Estimates for ideal, clean interfaces

With ML-estimated r²SCAN+rVV10, we obtain for a film of TaIr3(111) on K3P(0001) (remark: this method failed a lab check: work of separation) a work of separation of 1.15 J/m².